Estimates, from a fitted model

Columns: ML-estimated Debye θ [K]; ML-estimated elastic modulus [GPa]; ML-estimated shear modulus [GPa]; ML-estimated formation enthalpy [eV per atom]; ML-estimated coefficient of thermal expansion [ppm/K]
manganese gallium silver selenide Mn2Ga3Ag3Se8: 200 47.6 17.3 -0.59 6.2
In-Al-Bi compound InAlBi2: 165 45.9 18.3 -0.03 5.8
barium rhodium silicide BaRh3Si2 (P6/mmm, #191): 394 192 76 -0.89 9.7
B3Ta: 714 545 235 -0.58 5.2
Cr0.8Ru0.2 (Pm-3n): 497 266 100 0.06 9.0
Ca5Si4: 403 80 33.2 -0.54 14.6
V2Ni0.85Te0.08Se3.92 (C2/m): 272 100 38.8 -0.75 13.6
Zr0.8Hf0.2As: 349 168 66 -1.26 10.0
LaNi3Ge: 273 118 43.1 -0.55 12.7
GaOTi: 460 182 73 -1.86 12.1
SbW3: 274 242 91 0.24 6.6
zinc cobalt antimonide Zn2Co12Sb7: 335 162 62 -0.15 13.3
La3Ag4Bi4Pd3Au6: 163 70 24.6 -0.51 15.0
gadolinium lutetium oxide GdLuO3: 394 200 80 -3.84 8.9
silver beryllium phosphide Ag4BeP2: 214 65 24.0 -0.06 18.0
potassium hafnium chromium nitride KHfCrN3: 387 154 60 -1.05 11.2